A fitted model's guesses for real and hypothetical materials

At the ML-DFT-r2SCAN level, SrMgSi2O6 (space group C2/c) shows an estimated direct gap Eg^dir of 5.7 eV.
At the ML-r2SCAN+U level, Zn3Fe10SnO20 (space group C2/m) shows an estimated direct gap Eg^dir of 1.9 eV.
According to ML-DFT-HSE06, Sr9H16FCuNO8 (space group P-1) has an estimated direct gap Eg^dir of 3.6 eV.
At the ML-DFT-HSE06 level, Cu2MgZrO4 (space group P2/m) shows an estimated direct gap Eg^dir of 3.2 eV.
According to ML-r2SCAN+U, NiFe5(AsO4)6 (space group P1) has an estimated direct gap Eg^dir of 0.9 eV.
According to ML-DFT-HSE06, EuSnI4 (space group P21) has an estimated direct gap Eg^dir of 2.6 eV.
According to ML-DFT-r2SCAN, Ba2Ca12Si7 (space group P-3) has an estimated direct gap Eg^dir of 0.4 eV.
According to ML-DFT-r2SCAN, Ba2YAg5S6 (space group P1) has an estimated direct gap Eg^dir of 1.7 eV.
According to ML-r2SCAN+rVV10, Li2O2 (space group Immm) has an estimated direct gap Eg^dir of 3.0 eV.
According to ML-DFT-HSE06, SrAl2SiO3N2 (space group P212121) has an estimated direct gap Eg^dir of 5.3 eV.
At the ML-DFT-HSE06 level, Rb3SmSb2 (space group Pccm) (remark: 4f levels left out) shows an estimated direct gap Eg^dir of 1.5 eV.
According to ML-DFT-HSE06, Y2PoO2 (space group I4/mmm) has an estimated direct gap Eg^dir of 2.2 eV.
According to ML-r2SCAN+rVV10, BaMgSn2S6 (space group P212121) has an estimated direct gap Eg^dir of 2.3 eV.
According to ML-DFT-r2SCAN, Mg2ScTaO6 (space group P2221) has an estimated direct gap Eg^dir of 4.8 eV.
At the ML-DFT-HSE06 level, Sr2BaAsN (space group Imma) shows an estimated direct gap Eg^dir of 1.0 eV.
At the ML-r2SCAN+D4 level, (As4S6)(S8)3 (space group P1) shows an estimated direct gap Eg^dir of 2.5 eV.
At the ML-r2SCAN+rVV10 level, Rb2HgZn2I6 (space group P-1) shows an estimated direct gap Eg^dir of 3.1 eV.
At the ML-DFT-HSE06 level, Zn3Cd3Ag4Br16 (space group P21) shows an estimated direct gap Eg^dir of 3.3 eV.
At the ML-DFT-r2SCAN level, NbReTe (space group F-43m) shows an estimated direct gap Eg^dir of 1.0 eV.
At the ML-DFT-HSE06 level, Ge6H6CdN10O2S (space group P-1) shows an estimated direct gap Eg^dir of 3.7 eV.
At the ML-DFT-HSE06 level, TlInBi4Se9 (space group C2/c) shows an estimated direct gap Eg^dir of 1.0 eV.
According to ML-DFT-r2SCAN, Ca3CuO6 (space group Cmc21) has an estimated direct gap Eg^dir of 0.4 eV.
At the ML-DFT-HSE06 level, Sn11RuO24 (space group R3m) shows an estimated direct gap Eg^dir of 2.0 eV.
At the ML-DFT-HSE06 level, MgZrRhIn (space group F-43m) shows an estimated direct gap Eg^dir of 1.5 eV.
At the ML-DFT-r2SCAN level, Cd2Ti3Se8 (space group P213) shows an estimated direct gap Eg^dir of 0.7 eV.
At the ML-r2SCAN+U+rVV10 level, RbKMnCl4 (space group P21/m) shows an estimated direct gap Eg^dir of 4.7 eV.
According to ML-DFT-r2SCAN, Ca4Ga3CuO9 (space group C2) has an estimated direct gap Eg^dir of 1.8 eV.
At the ML-DFT-HSE06 level, K2PbI4 (space group P21/m) shows an estimated direct gap Eg^dir of 3.7 eV.
According to ML-DFT-HSE06, MgSn4Te5 (space group R-3m) has an estimated direct gap Eg^dir of 0.4 eV.
At the ML-vdW-DF3-opt2 level, LiNH2 (space group P21212) shows an estimated direct gap Eg^dir of 3.0 eV.
According to ML-DFT-HSE06, Tl2NiAs2S5 (space group C2/c) has an estimated direct gap Eg^dir of 2.1 eV.
According to ML-DFT-HSE06, Cs6U2PbS9 (space group P21/m) has an estimated direct gap Eg^dir of 2.3 eV.